All results below come from a machine-learned surrogate that estimates what the named method would give; none is a calculation or measurement. Some random noise has been added.

System: a Sc–Cr defect pair (Sc_i–Cr_i) in baddeleyite (ZrO2); functional: ML-estimated hybrid DFT (HSE06); pairing energy (energy cost of separating the pair) for neutral pair from neutral constituents: 0.1 eV.
At the ML-estimated hybrid DFT (HSE06) level, the E$_{b}$ (energy released on pairing) for neutral pair from neutral constituents for the Au-Be pair (Au$_\text{i}$–Be$_\text{Si}$) in sinoite (Si$_{2}$N$_{2}$O) is 3.03 eV.
The complex binding energy (energy released on pairing) for neutral pair from neutral constituents obtained with ML-estimated hybrid DFT (HSE06) for a substitutional Cd impurity at the In site next to an interstitial Zr atom (Cd<sub>In</sub>–Zr<sub>i</sub>) in bixbyite indium oxide is 3.9 eV.
As for the O–N complex (O(P)–Nᵢ) in 3C-GaP, the E_b for neutral defects (> 0 is attractive) with ML-estimated hybrid DFT (HSE06) comes out at about 1.9 eV.
System: the Mg(Hf)-Pd(i) complex in monoclinic HfO2; functional: ML-estimated hybrid DFT (HSE06); binding energy (positive if they attract) (between neutral defects): 5.69 eV.
The ML-estimated hybrid DFT (HSE06) result for the binding energy (positive if they attract) (between neutral defects) of Na on Cu's site next to Na on Cu's site in Cu2O (Pn-3m) is 0.8 eV.
Density functional theory with ML-estimated hybrid DFT (HSE06) puts the pairing energy (neutral pair from neutral constituents, isolated defects minus complex) for S on O's site next to vanadium on Si's site in Si2N2O (Cmc21) at 0.65 eV.
Note on silver in an interstitial position neighboring carbon substituting for oxygen (Ag_i–C_O) in anatase (TiO2): binding energy (positive if they attract) (between neutral defects) with ML-estimated hybrid DFT (HSE06) is about 2.8 eV.
If you need the binding energy of the complex (positive means attraction) for neutral pair from neutral constituents for the complex formed by interstitial N and interstitial S (N_{i}–S_{i}) in wurtzite ZnO, ML-estimated hybrid DFT (HSE06) gives 3.0 eV.
The ML-estimated hybrid DFT (HSE06) number for the binding energy of the complex (energy released on pairing) for neutral defects of a Coᵢ-Pdᵢ pair in molybdenite (MoS₂) (P6₃/mmc) is 0.8 eV.
With exchange and correlation described by ML-estimated hybrid DFT (HSE06), the pairing energy (isolated neutral defects minus neutral pair, positive if bound) for substitutional Br on the S site in the first coordination shell of Cr substituting for Mo in 1L MoS₂ is about 1.8 eV.
Estimated complex binding energy for neutral defects (positive means attraction) for the Sb(C)–Hf(Si) complex in 4H-carborundum (P6₃mc) (ML-estimated hybrid DFT (HSE06)): 0.1 eV.
